Estimates, from a fitted model

Each compound, then its ML-estimated melting point [K]
Ca$_{10}$V$_6$O$_{25}$: 1800
HfSCN: 1600
YPd: 1700
Cd0.96Co0.04: 610
BaTiAu$_2$S$_4$: 1200
KH2BN2: 800
NbPb: 1400
MnGdGaS4: 1500
La$_2$Na$_5$GeAs$_5$: 1300
Sm26In9Ir8: 1300
triclinic Ba$_{13}$Gd$_2$ (P$\bar{1}$, #2): 950
hexagonal EuLa$_2$ (P6$_3$/mmc, #194): 1100
orthorhombic CdSiH$_2$S$_4$ (Pmn2$_1$, #31): 860
Al$_2$CaO$_8$S$_2$Tm$_4$: 2000
SmV$_2$: 1400
KLi$_2$: 410
FCl: 180
GaAs0.8Sb0.2: 1300
Rb$_2$LaBr$_5$: 910
strontium tetrachloroaluminate: 550
sodium permanganate: 620
hafnium trichloride: 800
Ca$_4$As$_6$O$_{19}$: 1500
triclinic Ti$_3$P$_2$O$_{11}$ (P$\bar{1}$, #2): 1200